# Approximate values from a learned model for possibly hypothetical materials

[ML-DD-RSH-CAM] Al4SrO7 [Pnma], O self-interstitial (remark: further charges may be stable): (+1/0) donor level above the valence band = 2.55 eV